Estimated by a model fitted to DFT

[ML-r2SCAN+rVV10] Fm-3m HfN(100) on P6/mmm NbAu2(10-10): work of separation W_sep = 2.8 J m⁻²